crystal, functional, valence offset (film less substrate) [eV]
Te2O5(001) covered by SnF4(001), ML-r2SCAN+rVV10 with HSE06 band edges, -2.88
"InP(100) covered by NaI(100), fit 2", ML-r2SCAN+rVV10 with HSE06 band edges, -1.48
AlP(110) covered by K2SiF6(111), ML-r2SCAN+rVV10 with HSE06 band edges, -4.12
"orthorhombic BaTiO3(010) covered by BaSrTi2O6(100) [perovskite (110)], fit 3", ML-r2SCAN+rVV10 with HSE06 band edges, 0.18
Pbcn MgTe2O5(110) on Fm-3m MnS(100), ML-r2SCAN+rVV10 with HSE06 band edges, -1.06
I4/mmm Rb2HgO2(001) on I-42d CuBS2(110), ML-r2SCAN+rVV10 with HSE06 band edges, 1.36
XeF2(101) covered by monoclinic HfZrO4(001) [ferroelectric hafnia (100)], ML-r2SCAN+rVV10 with HSE06 band edges, 0.50
F-43m NbFeSb(100) on Imma Zn2SnO4(001) [spinel (100)], ML-r2SCAN+rVV10 with HSE06 band edges, 2.11
ScN(100) covered by BiOI(001), ML-r2SCAN+rVV10 with HSE06 band edges, -2.35
La4Ti3O12(10-14) covered by LiF(100), ML-r2SCAN+rVV10 with HSE06 band edges, -3.29
GeSe(001) covered by TiO2(100) [P42/mnm], ML-r2SCAN+rVV10 with HSE06 band edges, -2.78
MgBe2N2(0001) covered by PbS(100), ML-r2SCAN+rVV10 with HSE06 band edges, 0.74
HfSiO4(100) covered by Ag2BaGeS4(100), ML-r2SCAN+rVV10 with HSE06 band edges, 3.71
rhombohedral Al2O3(0001) covered by rhombohedral CuAlO2(01-12), ML-r2SCAN+rVV10 with HSE06 band edges, 2.19
"R-3m NaN3(01-12) on I41/amd TiO2(112), fit 3", ML-r2SCAN+rVV10 with HSE06 band edges, 0.92
Pm-3m K3OI(100) on Pnma LaAsTe(100), ML-r2SCAN+rVV10 with HSE06 band edges, -1.76
Zn2SnO4(101) [spinel (111)] covered by ferroelectric orthorhombic HfO2(100), ML-r2SCAN+rVV10 with HSE06 band edges, -1.64
"LaOS(110) covered by PbS(100), fit 2", ML-r2SCAN+rVV10 with HSE06 band edges, 0.02
"perovskite CaSnO3(010) covered by K2PtS2(011), fit 2", ML-r2SCAN+rVV10 with HSE06 band edges, 2.08
"trigonal SiO2(01-11) covered by AlF3(01-12), fit 2", ML-r2SCAN+rVV10 with HSE06 band edges, -2.67
CdCN2(01-12) covered by CsAuCl3(112), ML-r2SCAN+rVV10 with HSE06 band edges, -0.59
CaTiO3(010) covered by BP(111)B, ML-r2SCAN+rVV10 with HSE06 band edges, 2.93
Fm-3m Li2O(111) on I-42d CuBSe2(101), ML-r2SCAN+rVV10 with HSE06 band edges, -1.89
Fd-3m La2Zr2O7(110) on Pnma YScO3(110), ML-r2SCAN+rVV10 with HSE06 band edges, -0.19